Surrogate-model predictions for real and hypothetical materials

formula; space group; method; surface energy [J/m2]
La3Al4Cd7Ag3S19(1 1 0) slab; #2; ML-DFT (r2SCAN); 0.47